Estimates for ideal, clean interfaces

ML-predicted r²SCAN+rVV10 predicts that Au(111) bonded to NiSi2(111) (remark: this method has passed no lab check, and failed one on pairs that react) has a work of separation W_sep of 2.3 J m⁻².
ML-predicted r²SCAN+rVV10 predicts that a film of Nb2B3(111) on TlI(001) (remark: this method failed a lab check: work of separation) has a work of separation W_sep of 0.96 J m⁻².